Approximate values: calculated results with some random noise added.

The predicted binding energy E_b for neutral defects (positive = bound) for H(i)-Se(P) in zincblende InP (F-43m, cubic), using approximate HSE06, is -0.02 eV.
Checked the approximate HSE06 binding energy E_b for neutral defects (positive = bound) for S(P)-N(P) in ZB InP and got 0.29 eV.
Estimated binding energy E_b for neutral defects (positive = bound) for Li on Zn's site next to a vacancy of Zn in InGaZnO4 (P2/m, an ordered alloy) (remark: the host may rearrange around Li_Zn–v_Zn(0); the host may rearrange around v_Zn(0)) (approximate HSE06): about 1.26 eV.
Within approximate HSE06, the binding energy E_b for neutral defects (positive = bound) for V(O)-Zr(Sc) in cubic Sc2O3 (Ia-3, cubic) comes to 0.5 eV.
With approximate HSE06, the binding energy E_b for neutral defects (positive = bound) for O(i)-Hf(In) in InGaZnO4 (P2/m, monoclinic, long-range-ordered alloy) is 0.5 eV.
